Values estimated by a neural network for materials that may not exist (not first-principles results)

AsP2Y3 in P-3m1 / ML-PBEsol / shear modulus 60 GPa
Dy2NbO10Y3 in C222_1 / ML-r2SCAN / shear modulus 78 GPa
BaIr2Ni in I4/m / ML-r2SCAN / shear modulus 36.8 GPa
La2MgAu4Ge3 in Pmc21 / ML-r2SCAN / shear modulus 37.9 GPa
ThZn4 in I4/mmm / ML-r2SCAN / shear modulus 49 GPa
Au7CoLa4Ni2 in Cmme / ML-r2SCAN / shear modulus 27.4 GPa
Cu2MnP2 in Imm2 / ML-r2SCAN / shear modulus 39.4 GPa
Al3LaPt in Pnma / ML-r2SCAN / shear modulus 53 GPa
AgGeInZr in Pmmm / ML-r2SCAN / shear modulus 40.5 GPa
F6InK2Li in Cc / ML-r2SCAN / shear modulus 20.7 GPa
Ir2P4Sr in Fddd / ML-r2SCAN / shear modulus 59 GPa
InMn7 in I4/mmm / ML-PBEsol / shear modulus 80 GPa
Be2O7P2 in P-3 / ML-r2SCAN+rVV10 / shear modulus 74 GPa
EuGa2O4 in Ama2 / ML-r2SCAN / shear modulus 39.9 GPa
Cu2GaZn in I2_13 / ML-r2SCAN / shear modulus 49 GPa
CMo2 in Cmmm / ML-r2SCAN / shear modulus 149 GPa
Ca2GaZn in P2_1/m / ML-r2SCAN / shear modulus 21.3 GPa
Ag2BiSbSe4 in Imma / ML-r2SCAN / shear modulus 21.5 GPa
Nb15NiPt2 in C2/m / ML-r2SCAN+rVV10 / shear modulus 71 GPa
MgMnSb2Se10Sn4 in P-1 / ML-r2SCAN+rVV10 / shear modulus 20.7 GPa
Al2Fe9In6P8Se6Ti6 in P-1 / ML-r2SCAN / shear modulus 41.8 GPa
Na8BrCl7O31 in Pm / ML-r2SCAN / shear modulus 10.5 GPa
AuBa4Zn3 in Pmm2 / ML-r2SCAN / shear modulus 7.3 GPa
AsCu2Ni2PSr in P4mm / ML-r2SCAN / shear modulus 45.6 GPa